Values estimated by a neural network (not first-principles results)

formula  symmetry  theory  result
orthorhombic BeMgSiO4  Cmcm, no. 63  ML-HSE  static dielectric constant κ 7.8
V5W(PO4)6  P1  ML-r2SCAN+U and HSE06  ε∞ 3.61